Machine-learning estimates, not calculations

Pm-3m PrHg(110) on R-3m PdCoO2(01-12); ML-predicted r2SCAN+rVV10; work of separation 2.72 J/m²
ScSi(010) on an Ag3Sn(001) substrate; ML-predicted r2SCAN+rVV10; work of separation 1.72 J/m²
CaCN2(11-20) on an InOF(011) substrate; ML-predicted r2SCAN+rVV10; work of separation 1.25 J/m²
Fm-3m SrO(100) on Fd-3m Ca2Ta2O7(100); ML-predicted r2SCAN+rVV10; work of separation 1.18 J/m²
SmSI(0001) on a MgSiAs2(100) substrate; ML-predicted r2SCAN+rVV10; work of separation 0.27 J/m²
Ti6Ge5(110) on a Cr3C(010) substrate; ML-predicted r2SCAN+rVV10; work of separation 4.93 J/m²
Fm-3m Fe3Al(110) on C2/m Ta2Te3(20-1); ML-predicted r2SCAN+rVV10; work of separation 1.02 J/m²
F-43m AlSb(110) on R-3m CsICl2(01-12); ML-predicted r2SCAN+rVV10; work of separation 0.71 J/m²
P63/mcm Sc5Ge3(10-10) on Im-3m Li(110); ML-predicted r2SCAN+rVV10; work of separation 1.64 J/m²
Fm-3m NiSi2(111) on P-3m1 Er2O2Se(0001); ML-predicted r2SCAN+rVV10 (remark: this method failed a lab check: work of separation); work of separation 2.06 J/m²
Pt(111)/LaPO4(010) stack; ML-predicted r2SCAN+rVV10 (remark: this method failed a lab check: a work of adhesion's change between two substrates); work of separation 0.7 J/m²
NaAlF4(010) on a Ca2SiO4(010) substrate; ML-predicted r2SCAN+rVV10; work of separation 0.79 J/m²
P6/mmm BaAg5(10-10) on P-3m1 SrZn2P2(0001); ML-predicted r2SCAN+rVV10 (remark: this method failed a lab check: work of separation); work of separation 1.09 J/m²
ScNiBi(110) on a PbSe(110) substrate; ML-predicted r2SCAN+rVV10; work of separation 1.8 J/m²
Pm-3m HoHg(110) on Pnma IrSi(101); ML-predicted r2SCAN+rVV10; work of separation 2.82 J/m²
BaWO4(001) on an AlGaAs2(001) [zincblende (100)] substrate; ML-predicted r2SCAN+rVV10; work of separation 0.74 J/m²
CoGe(001) on a VH2(111) substrate; ML-predicted r2SCAN+rVV10; work of separation 2.76 J/m²
Fd-3m MgCu2(111) on P63/mmc Co(0001); ML-predicted r2SCAN+rVV10; work of separation 3.54 J/m²
Cr5B3(112) on a Pt2Ge(10-10) substrate; ML-predicted r2SCAN+rVV10; work of separation 4.43 J/m²
TaB2(10-11) on a RbNdSe2(10-11) substrate; ML-predicted r2SCAN+rVV10 (remark: this method failed a lab check: work of separation); work of separation 0.62 J/m²
RbHoS2(0001) on a Fe3Al2Si3(001) substrate; ML-predicted r2SCAN+rVV10; work of separation 0.44 J/m²
Co2AlSi2(0001) on a BP(111)B substrate; ML-predicted r2SCAN+rVV10 (remark: this method failed a lab check: work of separation); work of separation 2.66 J/m²
1T'-MoTe2(001) on a V2GaC(0001) substrate; ML-predicted r2SCAN+rVV10; work of separation 2.14 J/m²
Im-3m W(110) on I4/mmm MoSi2(101); ML-predicted r2SCAN+rVV10; work of separation 4.57 J/m²
Mo(110) on a Cs2PtC2(10-10) substrate; ML-predicted r2SCAN+rVV10 (remark: this method failed a lab check: work of separation); work of separation 0.59 J/m²
P4/mbm Ta3B2(110) on P-3m1 BaMg2Bi2(0001); ML-predicted r2SCAN+rVV10 (remark: this method failed a lab check: work of separation); work of separation 1.85 J/m²
KCl(100) on an AgCl(100) substrate; ML-predicted r2SCAN+rVV10; work of separation 0.36 J/m²
TiSi(110) on a Ba4Sb2O(001) substrate; ML-predicted r2SCAN+rVV10 (remark: this method failed a lab check: work of separation); work of separation 0.97 J/m²
HfS2(0001) on a Sc2O2S(0001) substrate; ML-predicted r2SCAN+rVV10; work of separation 0.45 J/m²
Ti2O(0001) on a tetragonal GeO2(101) substrate; ML-predicted r2SCAN+rVV10 (remark: this method failed a lab check: work of separation); work of separation 6.88 J/m²
Pt(100) on an InGaSb2(100) [zincblende (110)] substrate; ML-predicted r2SCAN+rVV10 (remark: this method failed a lab check: work of separation); work of separation 3.26 J/m²
Cu2ZnSiTe4(103) on a Cu2CdSiTe4(103) substrate; ML-predicted r2SCAN+rVV10; work of separation 1.23 J/m²